Estimated by a model fitted to DFT

Task: estimate the surrogate hybrid DFT (HSE06) result for a Nᵢ-K_Si pair in β-N₄Si₃.
Answer: E_bind ((K_Si-Nᵢ)[2+] from K_Si[+] + Nᵢ[+], positive means attraction) 2.35 eV

Q: What does ML-predicted hybrid DFT (HSE06) give for a Kᵢ-F_C pair in 4H-CSi?
A: The E_bind ((F_C-Kᵢ)[3+] from F_C[2+] + Kᵢ[+], positive means attraction) is -0.24 eV.

Task: estimate the ML-estimated hybrid DFT (HSE06) result for Mn on La's site next to a vacancy of O in hexagonal La2O3 in P-3m1.
Answer: E_bind ((Mn_La-V_O)[2+] from Mn_La[0] + V_O[2+], positive means attraction) 0.58 eV

Q: What does estimated hybrid DFT (HSE06) give for a Fᵢ-Y_Si pair in low quartz (O₂Si)?
A: The E_bind ((Y_Si-Fᵢ)[2-] from Y_Si[-] + Fᵢ[-], positive means attraction) is -0.19 eV.

Task: estimate the ML-hybrid DFT (HSE06) result for Li on Hf's site next to P on Hf's site in monoclinic HfO2 in P21/c.
Answer: E_bind ((Li_Hf-P_Hf)[0] from Li_Hf[-] + P_Hf[+], positive means attraction) 1.2 eV

Q: What does ML-estimated hybrid DFT (HSE06) give for a Cᵢ-Ba_Ga pair in CuAu-I ordered In₀.₅Ga₀.₅As in P4̄m2, #115 (modeled as an ordered alloy)?
A: The E_bind ((Ba_Ga-Cᵢ)[+] from Ba_Ga[-] + Cᵢ[2+], positive means attraction) is 1.09 eV.

Task: estimate the ML-estimated hybrid DFT (HSE06) result for Al on In's site next to Nb on In's site in bixbyite In2O3 in Ia-3.
Answer: E_bind (EF at the CBM, positive means attraction) 0.11 eV

Q: What does ML-estimated hybrid DFT (HSE06) give for a Niᵢ-P_Ce pair in ceria (CeO₂)?
A: The E_bind ((P_Ce-Niᵢ)[5+] from P_Ce[+] + Niᵢ[4+], positive means attraction) is 0.94 eV.

Q: What does ML-hybrid DFT (HSE06) give for Ga on W's site next to N on Se's site in 2H-WSe2 in P63/mmc?
A: The E_bind (EF at the VBM, positive means attraction) is 0.28 eV.

Q: What does estimated hybrid DFT (HSE06) give for an Oᵢ-Gaᵢ pair in beta-Ga₂O₃ in C2/m, #12?
A: The E_bind (EF at the CBM, positive means attraction) is 2.37 eV.

Task: estimate the estimated hybrid DFT (HSE06) result for a La_Zr-As_Hf pair in ordered Hf₀.₅Zr₀.₅O₂ in Pc, #7 (modeled as an ordered alloy).
Answer: E_bind (EF at midgap, positive means attraction) 0.65 eV

Q: What does estimated hybrid DFT (HSE06) give for a Cᵢ-Al_In pair in cubic InP in F4̄3m, #216?
A: The E_bind ((Al_In-Cᵢ)[+] from Al_In[0] + Cᵢ[+], positive means attraction) is 0.44 eV.

Q: What does estimated hybrid DFT (HSE06) give for a Fᵢ-Al_Si pair in zinc blende Si₀.₅Ge₀.₅ (modeled as an ordered alloy)?
A: The E_bind (EF at the VBM, positive means attraction) is 0.61 eV.

Q: What does ML-hybrid DFT (HSE06) give for a Naᵢ-Sc_Mo pair in molybdenite (MoS₂) in P6₃/mmc, #194?
A: The E_bind (neutral pair from neutral constituents, positive means attraction) is 1.7 eV.

Task: estimate the ML-hybrid DFT (HSE06) result for a Nᵢ-Feᵢ pair in w-AlN.
Answer: E_bind (neutral pair from neutral constituents, positive means attraction) 2.52 eV

Task: estimate the ML-predicted hybrid DFT (HSE06) result for an Oᵢ-Crᵢ pair in diamond cubic Si in Fd3̄m, #227.
Answer: E_bind ((Crᵢ-Oᵢ)[0] from Crᵢ[0] + Oᵢ[0], positive means attraction) 0.55 eV